ML-r2SCAN shifted to the HSE06 gap predicts that Na₁₂InGaAs₆ (No. 19) has an estimated absorption onset energy minus bandgap of 0.08 eV.
ML-r2SCAN shifted to the HSE06 gap+SOC predicts that BeIn2S4 (Fd-3m) has an estimated absorption onset energy minus bandgap of 0.38 eV.
ML-r2SCAN+rVV10 shifted to the HSE06 gap predicts that O15H13F (Cc) has an estimated absorption onset energy minus bandgap of 0.08 eV.
ML-r2SCAN shifted to the HSE06 gap predicts that Ba2CaMgY2F14 (C2/c) has an estimated absorption onset energy minus bandgap of 0.16 eV.